Machine-learning estimates, not calculations

- orthorhombic KO(010) grown on tetragonal MgF2(100): ML-predicted r²SCAN+rVV10 W_sep 0.3 J m-2
- Si3N4(10−10) (β-silicon nitride type) with an Ir(001) overlayer: ML-predicted r²SCAN+rVV10 (remark: this method failed its lab check) W_sep 2.9 J m-2
- tetragonal CuAlTe2(110) grown on cubic CaO(100): ML-predicted r²SCAN+rVV10 W_sep 0.6 J m-2
- tetragonal V5Si3(100) grown on tetragonal TiAlN2(001) [rock salt (100)]: ML-predicted r²SCAN+rVV10 W_sep 3.4 J m-2
- cubic Y2C3(100) grown on hexagonal SrCuAs(10-10): ML-predicted r²SCAN+rVV10 (remark: this method failed a lab check: work of separation) W_sep 1.4 J m-2
- P42/nmc ZrO2(001) on P4/nmm Ba2OTe(001): ML-predicted r²SCAN+rVV10 W_sep 0.6 J m-2
- rhombohedral HgIn(01-12) grown on cubic Tl2PtCl6(100): ML-predicted r²SCAN+rVV10 (remark: this method failed a lab check: work of separation) W_sep 0.4 J m-2
- tetragonal Nb5Se4(110) grown on cubic TmAu(100): ML-predicted r²SCAN+rVV10 W_sep 2.1 J m-2
- P63/mcm Y5Si3(10-10) on Fm-3m GeTe(100): ML-predicted r²SCAN+rVV10 (remark: this method failed a lab check: work of separation) W_sep 2.3 J m-2
- cubic Pb(100) grown on orthorhombic Bi2TeO6(010): ML-predicted r²SCAN+rVV10 (remark: this method failed a lab check: work of separation) W_sep 0.9 J m-2
- monoclinic MoO2(10-1) grown on rhombohedral Ni3S2(21-31): ML-predicted r²SCAN+rVV10 W_sep 0.4 J m-2
- orthorhombic ScGe(111) grown on hexagonal ZrNi3(0001): ML-predicted r²SCAN+rVV10 W_sep 2.8 J m-2
- orthorhombic Bi2MoO6(110) grown on tetragonal MgAs4(100): ML-predicted r²SCAN+rVV10 W_sep 0.8 J m-2
- cubic Ir(111) grown on tetragonal SnO2(110): ML-predicted r²SCAN+rVV10 (remark: this method failed a lab check: work of separation) W_sep 1.7 J m-2
- I4/mcm Mo5Si3(100) on R-3m NaHF2(01-12): ML-predicted r²SCAN+rVV10 (remark: this method failed a lab check: work of separation) W_sep 0.8 J m-2
- cubic Ag(100) grown on cubic Ca(100): ML-predicted r²SCAN+rVV10 W_sep 1.6 J m-2